Estimated by a model fitted to DFT

The nearest-neighbour configuration of one K atom in place of a host Hf atom and Mg on the Hf sublattice in monoclinic HfO2 was studied in ML-estimated HSE06, where its binding energy (positive if they attract) (K_Hf(-1) + Mg_Hf(-2) → K_Hf–Mg_Hf(-3)) equals 1.08 eV.

La on Al's site next to P on Al's site in α-Al2O3 was studied in ML-HSE06, where its binding energy for all-neutral constituents equals 0.51 eV.